Estimated by a model fitted to DFT

When Zrᵢ diffusion in bulk 2H-tungsten diselenide [#194] (q = +2) is calculated with ML-estimated r2SCAN, the migration barrier is 1.69 eV.